{"compound": "IrO2(110)/1L arsenene contact", "method": "ML-r2SCAN+rVV10 with HSE06 band edges", "remark": "this method failed a lab check", "n-type Schottky barrier [eV]": 0.66}
{"compound": "Ti3C2Cl2/1L MoS2 contact", "method": "ML-r2SCAN+rVV10 with HSE06 band edges", "remark": "this method failed a lab check", "n-type Schottky barrier [eV]": 0.47}
{"compound": "Pb(111)/1L SnS2 contact", "method": "ML-r2SCAN+rVV10 with HSE06 band edges", "remark": "this method failed a lab check", "n-type Schottky barrier [eV]": 0.16}
{"compound": "VN(100)/1L WSe2 contact", "method": "ML-r2SCAN+rVV10 with HSE06 band edges", "remark": "this method failed a lab check", "n-type Schottky barrier [eV]": 0.43}
{"compound": "monolayer ZrS3 on Pb(111)", "method": "ML-r2SCAN+rVV10 with HSE06 band edges", "remark": "this method failed a lab check", "n-type Schottky barrier [eV]": 0.06}
{"compound": "Pd(100)/1L Sb2Te3 contact", "method": "ML-r2SCAN+rVV10 with HSE06 band edges", "remark": "this method failed a lab check", "n-type Schottky barrier [eV]": 0.03}
{"compound": "monolayer MoS2 on ZrTe2", "method": "ML-r2SCAN+rVV10 with HSE06 band edges", "remark": "this method failed a lab check", "n-type Schottky barrier [eV]": 0.82}
{"compound": "Ti(0001)/1L PtS2 contact", "method": "ML-r2SCAN+rVV10 with HSE06 band edges", "remark": "this method failed a lab check", "n-type Schottky barrier [eV]": 1.95}
{"compound": "TiN(110)/1L BiOCl contact", "method": "ML-r2SCAN+rVV10 with HSE06 band edges", "remark": "this method failed a lab check", "n-type Schottky barrier [eV]": -0.41}
{"compound": "RhTe2/1L ZrSe3 contact", "method": "ML-r2SCAN+rVV10 with HSE06 band edges", "remark": "this method failed a lab check", "n-type Schottky barrier [eV]": 0.54}
{"compound": "monolayer ZrNCl on Cd(0001)", "method": "ML-r2SCAN+rVV10 with HSE06 band edges", "remark": "this method failed a lab check", "n-type Schottky barrier [eV]": 0.12}